# Neural-network predictions for materials that may not exist

When germanium-tellurium-selenium glass (43 at.% Ge, 31 at.% Te and 26 at.% Se) is calculated with ML-r2SCAN+rVV10 (remark: a learned potential made the glass), the density is 5.1 g/cm³. We ran ML-r2SCAN+rVV10 on amorphous In61W17Ga13Ag9 oxide (remark: a learned potential made the glass) and found that its density is 6.9 g/cm³.